ML-r²SCAN predicts that Cd2TeS in Pmc21 has a bulk modulus B0 of 48.5 GPa.
ML-r²SCAN predicts that Ba2Cu5Pu2S12Sc3 in No. 10 has a bulk modulus B0 of 68 GPa.